Estimated by a model fitted to DFT

Formula	Functional	Remark	Work of separation (WoS) [J/m^2]
thorium mononitride (100) [Fm3̄m] on lanthanum copper oxysulfide (001) [P4/nmm]	ML-estimated r2SCAN+rVV10	this method failed a lab check: work of separation	2.06
TaNi₃(010) [Pmmn] on cesium dichloroiodide (123̄2) [R3̄m]	ML-estimated r2SCAN+rVV10	this method failed a lab check: work of separation	1.97
PbTi₃O₇(100) [P2₁/m] on rubidium calcium fluoride (110) [Pm3̄m]	ML-estimated r2SCAN+rVV10	-	0.54
Pm-3m SrTl(110) on I-42d CuGaS2(101)	ML-estimated r2SCAN+rVV10	this method failed a lab check: work of separation	1.46